Estimates, from a fitted model

ML-estimated band gap [electron volts]:
BaTiNi2Ag4O7: 1.99
WO2.78F0.22 (Pm-3m): 3.24
Zr0.995V0.005O2: 5.29
B4C0.95Si0.05: 1.71
Na2As2Pb3O12: 2.76
TbCdS2Cl: 2.66
Al6Na8Se21Si3Zn2: 3.14
Ba5Nb3.8V0.2O15: 3.71
Nd3GaS6: 2.51
ordered LiSe0.5S1.5: 2.21
Cs2Sn0.89In0.14I5.86: 1.20
Cd0.99Hg0.01S: 2.37
ReSeO4: 2.83
Sr1.5Ba0.5SnO4: 4.35
Ag0.496Cu0.4378In1.023Te1.966Tl0.0772: 0.89
Mg0.98Al2Hg0.02Se4: 3.30